Calculated results with some random noise added

formula, space group, system, functional, remark, result
4H-SiC, -, C_Si substitutional defect with N occupying one C site as its nearest neighbour, approximate HSE06, -, transition level above valence band (+1/0) 1.29 eV
zincite (ZnO), -, single O vacancy paired with substitutional Na on the Zn site at nearest-neighbour distance, approximate HSE06, -, transition level above valence band (+1/-1) 1.52 eV
sapphire (Al2O3), -, La_Al substitution next to titanium at an aluminum site, approximate HSE06, -, thermodynamic 0/-1 level above the valence band 5.57 eV
monoclinic HfO2, -, Y atom occupying a Hf site, approximate HSE06, -, transition level for 0/-1 relative to the VBM 0.64 eV
hafnon (HfSiO4), -, vacant O site next to a V_O vacancy, approximate HSE06, -, +4/+2 level relative to the VBM 3.04 eV
diamond cubic Si, Fd-3m, P in place of one Si atom beside Au on the Si site, approximate HSE06, at or just beyond a band edge in HSE06, transition level for +2/+1 relative to the VBM -0.21 eV
monoclinic ZrO2, -, F at a site normally held by O adjacent to Sc at a site normally held by Zr, approximate HSE06, -, position of the +1/0 level above the VBM 0.15 eV
bixbyite In2O3, -, Mo_In-N_O complex, approximate HSE06, -, thermodynamic charge transition level (+2/+1) from the valence band 1.89 eV
"zircon, ZrSiO4", -, first-neighbour pair formed by a single F atom replacing O and an interstitial H atom, approximate HSE06, -, ε(0/-1) referenced to the valence band edge 5.77 eV
β-Ga2O3, -, Be on Ga's site next to Be on Ga's site, approximate HSE06, -, ε(0/-1) − E_V 1.54 eV
hexagonal GaN, -, Ca_Ga-P_N pair, approximate HSE06, Ca_Ga–P_N can rearrange into a lower defect, location of ε(+1/0) above the valence band edge 0.84 eV
2H-AlN, -, Mg on Al's site next to a vacancy of Al, approximate HSE06, Mg_Al–v_Al can rearrange into a lower defect, transition level above valence band (0/-1) 1.6 eV
ZB GaAs, -, vacant Ga site and C occupying one As site on neighbouring sites, approximate HSE06, C_As–v_Ga can rearrange into a lower defect, transition level above valence band (-2/-3) 0.91 eV
α-quartz SiO2, P3221, vacant Si site beside a Sn_Si substitution, approximate HSE06, Sn_Si–v_Si(-2) can rearrange into a lower defect; Sn_Si–v_Si(-2) may not be converged; Sn_Si–v_Si(-4) may not be converged; Sn_Si–v_Si can rearrange into a lower defect, -2/-4 level relative to the VBM 5.68 eV
zinc-blende GaP, F-43m, one Mg atom in place of a host Ga atom and O at a site normally held by P on neighbouring sites, approximate HSE06, -, (-1/-2) level measured from the valence band maximum 1.61 eV
germanium, -, V_Ge vacancy beside N at a Ge site, approximate HSE06, -, E(-1/-2) − E_VBM -0.15 eV
β-Si3N4, P63/m, C on the N site paired with a C_Si substitution, approximate HSE06, -, (+2/+1) level measured from the valence band maximum 0.49 eV
MgO, Fm-3m, nearest-neighbour configuration of a single B atom replacing Mg and a vacant O site, approximate HSE06, B_Mg–v_O can rearrange into a lower defect, transition level above valence band (+2/+1) 3.66 eV
"crystalline InGaZnO4, with Ga and Zn ordered in rows", -, lithium atom occupying a zinc site next to tin replacing a gallium atom, approximate HSE06, -, thermodynamic +2/+1 level above the valence band -0.11 eV
cubic Y2O3, -, first-neighbour pair formed by N substituting for O and one Si atom in place of a host Y atom, approximate HSE06, -, 0/-2 level relative to the VBM 5 eV
CaF2, Fm-3m, "extra, interstitial fluorine atom paired with a hydrogen interstitial", approximate HSE06, -, ε(+1/0) referenced to the valence band edge 0.82 eV